Surrogate-model predictions

ML-r2SCAN+rVV10 predicts that tetragonal TaAs(103) on top of CsCl-type TbZn(110) has a work of separation of 2.47 J/m².
ML-r2SCAN+rVV10 gives A15 Nb3Au(100) on top of hexagonal Ru(0001) a work of separation of 4.8 J/m².
ML-r2SCAN+rVV10 gives Pm-3m VTc(100) on Pmn21 Ag3PS4(100) (remark: this method failed a lab check: work of separation) a work of separation of 3.45 J/m².
ML-r2SCAN+rVV10 predicts that rhombohedral Bi2Te2S(0001) on top of orthorhombic RuGa2(001) has a work of separation of 0.84 J/m².
ML-r2SCAN+rVV10 gives orthorhombic TcP3(100) on top of 2H-AgAlO2(11-20) a work of separation of 0.85 J/m².
ML-r2SCAN+rVV10 gives R3c BiAlO3(11-20) on Fm-3m Li2Te(110) a work of separation of 0.96 J/m².
ML-r2SCAN+rVV10 gives rock-salt NaH(100) on top of cubic ZnSe(110) a work of separation of 0.45 J/m².
ML-r2SCAN+rVV10 predicts that cubic ZrIr3(111) on top of rhombohedral Sb(0001) has a work of separation of 2.19 J/m².